Neural-network predictions (not calculations)

We ran ML-DFT-r2SCAN on Sr3Fe4Pd4 (Immm) and found that its square root of the mean-square Fermi velocity is 3.04 ×10⁵ m/s.